Machine-learning estimates for known or invented materials.

With ML-r2SCAN, we obtain for Tc in Pt at 700 K a free energy of segregation to grain boundaries of 0.02 eV.

With ML-r2SCAN+rVV10, we obtain for (In₂O₃)₀.₂₆₄(Al₂O₃)₀.₂₀₇(Ga₂O₃)₀.₁₈₂(ZnO)₀.₃₄₇ glass (remark: a learned potential made the glass) a formation energy of -2.15 eV/atom.

Calculations on NiSnP₂O₈ (No. 11) with ML-r2SCAN+U yield an estimated band gap of 3.53 eV.

With ML-r2SCAN, we obtain for La2MgZn4Ga3 (P-4m2) an estimated band gap of 0.00 eV.